Predictions of a model fitted to DFT for real and hypothetical materials.

Formula, Symmetry, Case, Functional, Valence band maximum below the vacuum level [eV]
(11-20)-oriented SrSc2S4 surface, P3, from the bulk band edges, ML-r2SCAN meta-GGA, 5.33
BaCaCoSeO3, Cmcm, "(130) surface, from the bulk band edges", ML-r2SCAN meta-GGA, 3.85
(511)-oriented ordered Mg0.8Hg0.2O surface, C2/m, from the bulk band edges, ML-HSE06 hybrid DFT, 5.50
(10-12)-oriented USbAsO6 surface, P-31c, from the bulk band edges, ML-r2SCAN meta-GGA, 5.65